Estimates for ideal, clean interfaces

1. FeSi(110) with a BaAu2P4(001) overlayer: ML-r2SCAN+rVV10 work of separation 2.28 J/m²
2. RuB2(100) with a Pt2Si(101) overlayer: ML-r2SCAN+rVV10 work of separation 3.08 J/m²
3. cubic LaAlO3(110) with a TmOI(001) overlayer: ML-r2SCAN+rVV10 work of separation 0.33 J/m²
4. BAs(110) with a Sr2NBr(10-14) overlayer: ML-r2SCAN+rVV10 work of separation 0.53 J/m²
5. Fm-3m YB12(111) on Fm-3m Ag(111): ML-r2SCAN+rVV10 work of separation 2.28 J/m²
6. SrH2(100) with a TmMg(100) overlayer: ML-r2SCAN+rVV10 (remark: this method failed a lab check: work of separation) work of separation 1.5 J/m²
7. AlSb(110) with a HgIn(01-12) overlayer: ML-r2SCAN+rVV10 (remark: this method failed a lab check: work of separation) work of separation 0.78 J/m²
8. LaPt2(100) with a WC(10-10) overlayer: ML-r2SCAN+rVV10 work of separation 3.26 J/m²
9. P63/mmc V2AlC(0001) on Fd-3m YRh2(111): ML-r2SCAN+rVV10 work of separation 3.52 J/m²
10. hexagonal GaN(10-10) with a K2Pt(111) overlayer: ML-r2SCAN+rVV10 work of separation 0.82 J/m²
11. P42/mnm IrO2(100) on Pnma GdGaO3(001): ML-r2SCAN+rVV10 (remark: this method failed a lab check: work of separation) work of separation 3.48 J/m²
12. Pnma PdGe(011) on Cmc21 BaZnF4(110): ML-r2SCAN+rVV10 (remark: this method failed a lab check: work of separation) work of separation 0.63 J/m²
13. Sb2Te3(0001) with a Zr5Al3C(0001) overlayer: ML-r2SCAN+rVV10 (remark: this method failed a lab check: work of separation) work of separation 2.05 J/m²
14. Ni3Ge(111) with a NbIr(101) overlayer: ML-r2SCAN+rVV10 work of separation 4.3 J/m²
15. IrP3(100) with a CoAl(100) overlayer: ML-r2SCAN+rVV10 (remark: this method failed a lab check: work of separation) work of separation 4.89 J/m²
16. P2/c InTaO4(010) on R-3 NiTiO3(10-11): ML-r2SCAN+rVV10 work of separation 1.33 J/m²